Calculated results with some random noise added

We ran approximate HSE06 on the 1NN complex of a single C interstitial with one N atom in an interstitial position in Si-I and found that its neutral-state association energy is 3.59 eV.
We ran approximate HSE06 on a vacant Ge site directly beside one Hf atom in place of a host Ge atom in α-quartz GeO2 (remark: the host may rearrange around Hf_Ge–v_Ge(+2); a lower state of Hf_Ge–v_Ge(+2) may be missing; v_Ge can rearrange into a lower defect) and found that its complex binding energy, Hf_Ge(+1) + v_Ge(0) + h⁺ → Hf_Ge–v_Ge(+2) is 2.45 eV.
We ran approximate HSE06 on P on Si's site next to interstitial H in low quartz (SiO2) (remark: the host may rearrange around P_Si–H_i(-2)) and found that its stabilization energy of the pair in P_Si(-1) + H_i(-1) → P_Si–H_i(-2) is -0.18 eV.
We ran approximate HSE06 on Si on Hf's site next to Ti on Hf's site in monoclinic HfO2 (remark: Si_Hf–Ti_Hf(-4) may not be converged; some electrons of Si_Hf(-2) may be the host's own) and found that its energy gain upon Si_Hf(-2) + Ti_Hf(-2) → Si_Hf–Ti_Hf(-4) is -0.44 eV.